# Estimates from a network trained on simulations

When a dilute Ru solute in hexagonal elemental silver [P6_3/mmc, #194] is calculated with ML-r2SCAN, the solution energy relative to the elemental solute is 1.97 eV.

When InO2H [Pnnm] is calculated with ML-r2SCAN, the shear modulus is 64 GPa.

We ran ML-r2SCAN+rVV10 with HSE06 band edges on ML PdSe2 on a ZrSiSe electrode (remark: this method failed a lab check) and found that its E_c − E_F at the interface is 1.24 eV.

We ran ML-r2SCAN on triclinic C4H4ON2S [P-1, #2] and found that its high-frequency relative permittivity is 3.21.

When triclinic C12H9AgGa4O3 [P-1, #2] is calculated with ML-r2SCAN+rVV10, the effective mass of electrons is 2.8 m₀.

We ran ML-r2SCAN on B and Ir on each other's sites in Ra20B5Ir7O44 [Pm] (charge: 0) and found that its formation energy of a pair of neighbouring anti-site defects is 1.54 eV.

We ran ML-r2SCAN+rVV10 on monoclinic Y3S4 [C2/m, #12] and found that its bulk modulus K is 66 GPa.

When rhombohedral RbNpF6 [R-3, #148] is calculated with ML-r2SCAN, the effective mass of electrons is 37 m₀.

We ran an ML model of a dielectric-dependent hybrid+SOC on K0.5Ag0.5NbO3/KTaO3 on SrTiO3(001) (remark: this method failed a lab check) and found that its VBM of K0.5Ag0.5NbO3 relative to KTaO3 is 0.71 eV.

When monoclinic Ge2Cr2O7 [C2/c, #15] is calculated with ML-r2SCAN+U, the hole effective mass is 8.8 m₀.

We ran ML-r2SCAN+U and HSE06 on MgMnS3 [P-1] and found that its high-frequency relative permittivity is 9.3.

When ML MoTe2 on a Sn (100) electrode is calculated with ML-r2SCAN+rVV10, the work of adhesion W_adh for rigid separation is 0.42 J/m^2.

We ran ML-r2SCAN on a largely disordered NiSc gate on HfO2, with 7 interfacial O atoms per nm² (remark: a learned potential made the glass) and found that its work of adhesion W_ad for rigid separation is 3.86 J/m^2.

We ran ML-r2SCAN+rVV10 on Cs2ThAt6 [R-3] and found that its bulk modulus K is 11.5 GPa.

When tetragonal Cu4Ge [I4/m, #87] is calculated with ML-r2SCAN, quasi-harmonic to first order, the direction-averaged linear expansion coefficient α_L(300 K) computed with the r2SCAN functional is 18.1 ppm/°C.

We ran ML-r2SCAN on rhombohedral Cs3Al2As3F24 [R-3, #148] and found that its static relative permittivity is 4.70.